All results below come from a machine-learned surrogate that estimates what the named method would give; none is a calculation or measurement. Some random noise has been added.

Turning to an interface between Zr5Ge3 and SiGe (110) containing arsenic on a host lattice site (remark: an idealized interface), the ML-predicted DFT-r2SCAN dopant segregation energy amounts to about -1.4 eV.
The ML-predicted DFT-r2SCAN value of the solute segregation energy (energy with the dopant at its preferred interface site less that with it in the semiconductor) for silicon at a site normally held by Ge where Ta5Si3 meets Ge (001) (remark: an idealized interface) is -0.4 eV.
Method: ML-predicted DFT-r2SCAN; property: interfacial segregation energy (energy at the preferred interface site, taking the semiconductor interior as zero); structure: the Zn_Ge substitutional defect at the plane of contact between Ca5Ge3 (relaxed from COD 1525750) and Ge (001) (remark: an idealized interface); value: -1.41 eV.
Based on ML-predicted DFT-r2SCAN, the segregation energy (energy change on moving the dopant from inside the semiconductor to its most stable interface site) for AuAl2 on Si (001) with an extra copper atom between lattice sites at the interface (remark: an idealized interface) is estimated at about -1.5 eV.
For Hf3Si2 (U3Si2 type) on Ge (111) with a single aluminum interstitial at the interface (remark: an idealized interface), the ML-predicted DFT-r2SCAN interface segregation energy (referenced to the dopant inside the semiconductor, negative if the best interface site attracts it) is about -2.7 eV.
What does ML-predicted DFT-r2SCAN give for the minimum segregation energy (interface minus semiconductor interior, at the most favourable site) of the selenium-on-Ge substitution at the Nb (bcc)/Ge (111) interface (remark: an idealized interface)? about -2.4 eV.
For a substitutional tin atom at the interface of Gd on Si (001) (remark: an idealized interface), the bulk-to-interface segregation energy expected from ML-predicted DFT-r2SCAN is -0.43 eV.
The ML-predicted DFT-r2SCAN result for the interfacial segregation energy (energy at the preferred interface site, taking the semiconductor interior as zero) of the tantalum interstitial at the plane of contact between Ir2Si and Ge (111) (remark: an idealized interface) is -3.6 eV.
In this work, the segregation energy (negative when the best interface site is more stable than a site inside the semiconductor) for silver at an interstitial site at the interface of Si (001) with an overlayer of a-Si0.9Ge0.1O2 (remark: an idealized interface; a learned potential made the glass) at the ML-predicted DFT-r2SCAN level is -2.61 eV.
The short answer is that the ML-predicted DFT-r2SCAN segregation energy for the carbon interstitial in the interfacial region of ReSi/SiGe (001) (remark: an idealized interface) is about -2.37 eV.
Note on the oxygen interstitial at the junction of YGe (CrB type) and SiGe (110) (remark: an idealized interface): best-site segregation energy with ML-predicted DFT-r2SCAN is about -3.4 eV.
Method: ML-predicted DFT-r2SCAN; property: bulk-to-interface transfer energy (dopant energy at the best interface site minus that in the semiconductor); structure: indium on the Ge sublattice at the plane of contact between Yb3Si5 and Ge (001) (remark: an idealized interface); value: about -0.56 eV.
Going by ML-predicted DFT-r2SCAN, the interfacial dopant segregation energy for the beryllium-on-Si substitution at the interface that Si (001) forms with PtGe (MnP type) (remark: an idealized interface) should be -2.0 eV.
At the ML-predicted DFT-r2SCAN level, the segregation energy (dopant energy at the best interface site minus that inside the semiconductor) for the Co_i defect at the SiGe (110) face beneath a layer of Cr (remark: an idealized interface) is -2.5 eV.
For the La4Rh3/Si (111) heterointerface hosting interstitial platinum (remark: an idealized interface), ML-predicted DFT-r2SCAN gives the interfacial segregation energy as -1.9 eV.
Within the ML-predicted DFT-r2SCAN approximation, the dopant segregation energy for platinum at an interstitial site at the interface that SiGe (110) forms with Ru (remark: an idealized interface) takes the value about -1.42 eV.
Based on ML-predicted DFT-r2SCAN, the segregation energy per atom (most stable interface position minus a position inside the semiconductor) for aluminum on a host lattice site at the Ga (α-gallium)/Si (001) interface (remark: an idealized interface) is estimated at -0.9 eV.
Evaluating the energy of segregation (dopant at the optimal interface site minus dopant in the semiconductor) for the Ti_i defect at the Si (110) face beneath a layer of Pd (remark: an idealized interface) with ML-predicted DFT-r2SCAN gives -1.59 eV.
